YH3Ba3O6 in #160 by ML-r2SCAN meta-GGA -> Fröhlich α (holes) 7.5
Bi2PtS6 in #43 by ML-r2SCAN meta-GGA -> Fröhlich α (holes) 1.28